Surrogate-model predictions

surrogate r2SCAN+rVV10 gives tetragonal WSi2(101)/NiAs-type RhTe(10-10) a work of separation of 1.96 J/m².